Estimates, from a fitted model

The room-temperature ML-estimated heat of formation of Th2Ce comes to -0.07 eV/atom.